Please note that all values here are machine-learned estimates of the indicated method's results, not actual calculations or measurements. Some random noise has been added.

Based on ML-estimated HSE06 hybrid DFT, the full dissociation energy (cost of separating the cluster into a vacancy and individual dopants, all neutral) for a dopant-vacancy complex of composition N2CV in diamond-cubic Ge (Fd-3m) is estimated at 3.3 eV.
As for Be on Si's site next to Pd on Si's site in diamond cubic Si (Fd-3m), the association energy for neutral pair from neutral constituents (positive means attraction) with ML-estimated HSE06 hybrid DFT comes out at 1.00 eV.
For the Ca_Zn–v_Te center in zinc telluride, the pair binding energy for neutral pair from neutral constituents (isolated defects minus complex) at the ML-estimated HSE06 hybrid DFT level of theory is 1.06 eV.
Entry for palladium incorporated on the aluminum sublattice next to an interstitial manganese atom (Pd_{Al}–Mn_{i}) in aluminium nitride (AlN): ML-estimated HSE06 hybrid DFT binding energy (positive if they attract) (between neutral defects) = 2.8 eV.
Turning to Ge$_\text{W}$-Nb$_\text{W}$ in tungstenite (WS$_2$) (P6$_3$/mmc), the ML-estimated HSE06 hybrid DFT complex binding energy for neutral pair from neutral constituents (> 0 is attractive) amounts to 0.1 eV.
The entry for an interstitial O atom at the interface between ZrIr3 and Si (111) (remark: an idealized interface) records the ML-estimated r2SCAN meta-GGA interfacial dopant segregation energy as about -0.6 eV.
Note on Cl_{O}–Ta_{Sn} in α-SnO: binding energy of the complex for neutral defects (> 0 is attractive) with ML-estimated HSE06 hybrid DFT is 0.0 eV.
If you need the binding energy (positive if they attract) (between neutral defects) for a Mn–Sb defect pair (Mnᵢ–Sb_Zn) in zinc telluride (ZnTe), ML-estimated HSE06 hybrid DFT gives 1.34 eV.
